La12MgCo5 in Immm, (110) surface
functional: ML-r2SCAN
workfunction: 2.76 eV

orthorhombic Ni3As2O8, neutral vacancy on the O sublattice (V_O), O-rich regime
functional: ML-r2SCAN
defect formation energy: 2.70 eV

ZnPt5Si(113) surface in P4/mmm, #123
functional: ML-r2SCAN
surface formation energy: 1.75 J/m^2

ScTl on amorphous Al2O3 with 4.5 O/nm² between them
functional: ML-r2SCAN
remark: a learned potential made the glass
work per unit area to separate the interface without relaxation: 3.07 J/m^2